Estimates from a network trained on simulations for known or invented materials

CrPd$_{6}$Au$_{5}$ [#87] / ML-r2SCAN meta-GGA / formation energy: -0.12 eV atom⁻¹
FePd$_{2}$Be$_{15}$ [#156], (11$\bar{2}$0)-oriented surface / ML-DFT (PBEsol) / surface energy: 2.50 J/m²
CaMg$_{2}$Au$_{4}$ [#139] / ML-r2SCAN meta-GGA / plasma frequency: 5.43 eV
1L Bi$_{2}$Se$_{3}$ on an Y(0001) electrode / ML-r2SCAN+rVV10 / unrelaxed interfacial cleavage energy: 5.33 J/m²
Sr$_{2}$Ni(PO$_{4}$)$_{2}$ [#164] / ML-r2SCAN+U / hole effective mass: 4.1 mₑ
Sr$_{2}$MnFe$_{3}$Pd$_{6}$ [#162] / ML-r2SCAN, quasi-harmonic to first order / r²SCAN orientation-averaged coefficient of linear thermal expansion at 300 K: 13.8 ppm/K
GdTaO$_{4}$(001)/GaAs(100) heterojunction / ML-r2SCAN+rVV10 with HSE06 band edges (remark: 4f levels left out) / ΔE$_{v}$ (GdTaO$_{4}$ relative to GaAs): -4.34 eV
Na5ScO4 [Pbca], Zr on Sc's site / ML-HSE06 hybrid DFT (remark: further charges may be stable) / (+/0) level relative to the valence band maximum: 4.04 eV
1L α-In$_{2}$Se$_{3}$ (octahedral In down) on a HfTe$_{2}$ electrode / ML-r2SCAN+rVV10 / unrelaxed interfacial cleavage energy: 0.29 J/m²
Si-terminated V$_{3}$Si(111)–Pb(001) interface / ML-r2SCAN+rVV10 (remark: this method failed a lab check) / W$_{sep}$: 1.81 J/m²
Cs18MgAg3Br17 [C2], at 300 K / ML-r2SCAN+rVV10 / isotopically pure lattice thermal conductivity: 0.285 W/m-K
C$_{6}$H$_{8}$N$_{2}$O$_{2}$ [#2] / ML-HSE06 hybrid DFT / predicted energy gap: 4.29 eV
K2MgCdAs2 [P-4m2] / ML-r2SCAN+rVV10 / formation energy: -0.72 eV atom⁻¹
germanium oxide [#136], Fe$_\text{Ge}$, in the growth regime where the defect forms most readily / ML-r2SCAN with HSE06 band edges (remark: further charges may be stable) / defect formation energy at mid-gap: 0.97 eV
MgPdF$_{6}$ [#148] / ML-r2SCAN meta-GGA (remark: without LO-TO splitting) / highest Γ-point phonon frequency: 611 cm⁻¹
crystalline Nb3Ir on amorphous ZrO2 / ML-r2SCAN meta-GGA (remark: a learned potential made the glass; this method failed a lab check) / effective work function (EWF): 3.83 eV
chromium metal [#229], dilute solid solution of platinum / ML-r2SCAN meta-GGA / ΔH$_{sol}$ (elemental solute reference): -0.20 eV
Pd$_{12}$Ag$_{3}$Au [#123] / ML-r2SCAN meta-GGA / formation energy: -0.03 eV atom⁻¹
a-Ga$_{43}$Si$_{3}$Te$_{54}$ / ML-r2SCAN+D3 (remark: a learned potential made the glass) / energy of formation: -0.30 eV atom⁻¹
zirconium pyroarsenate [#205], (1 0 0)-oriented surface, from the bulk band edges / ML-HSE06 hybrid DFT / VBM depth below vacuum: 10.60 eV
palladium, dilute solid solution of tantalum / ML-r2SCAN meta-GGA / ΔH$_{sol}$ (elemental solute reference): -2.93 eV
AgZnRhF$_{6}$ [#163] / ML-HSE06 hybrid DFT / predicted energy gap: 3.94 eV
1L α-In$_{2}$Se$_{3}$ (octahedral In down) on an IrO$_{2}$(110) electrode / ML-r2SCAN+rVV10 / unrelaxed interfacial cleavage energy: 0.96 J/m²
CrAgSSe [#4] / ML-r2SCAN and r2SCAN+rVV10 / high-frequency dielectric constant: 11.3